Predictions of a model fitted to DFT for real and hypothetical materials

[ML-r²SCAN shifted to the HSE06 gap + SOC] Ta2Mg2Rb6O9 [No. 12]: νd = 11
[ML-DFT-r2SCAN] NaSb3O4Br2 [No. 38]: vibrational Helmholtz free energy at 100 K = 39 meV atom⁻¹
[ML-DFT-r2SCAN] RuPdMn [No. 123]: magnitude of the spin polarization at the Fermi level = 0 %
[ML-r²SCAN+rVV10] TiCa5N5 [No. 41]: net magnetic moment μ = 0.04 μ_B/atom
[ML-r²SCAN+U+rVV10] Al2TiO8 [C2/c]: modulus of hydrostatic compression = 77 GPa
[ML-DFT-r2SCAN] Mg9In3Ga12PtRh3 [I4mm]: elastic constant C66 = 34 GPa
[ML-DFT-r2SCAN] SrSiN2 [No. 64]: phonon cut-off frequency ν_max = 1081 cm⁻¹
[ML-DFT-r2SCAN] TiMnSb [F-43m]: Young's modulus E = 116 GPa
[ML-r²SCAN + SOC] ZnSrH4 [No. 141]: spin-splitting strength α in the conduction band = 0.000 eV Å
[ML-r²SCAN+rVV10] AgCdSbSe3 [Cm]: elastic constant C33 = 50 GPa
[ML-r²SCAN + SOC] InTlH8Cl2 [No. 51]: conduction-band spin splitting = 0 meV
[ML-DFT-r2SCAN] Mg6Zn3Ni2 [I4/mmm]: N(EF) = 0.35 per eV per atom
[ML-DFT-r2SCAN] InTi4SiC2 [No. 187]: DFT+SOC formation energy = -0.8 eV per atom
[ML-r²SCAN+U] SnMn2Pb2O9 [No. 2]: TCW = 56 K
[ML-DFT-r2SCAN] MoMg3O5 [No. 143]: magnetic energy difference ΔE = E_other − EFM (lowest-energy other order) = -19 meV per magnetic atom
[ML-DFT-r2SCAN] In6Mo5 [No. 2]: lateral contraction ratio ν = 0.31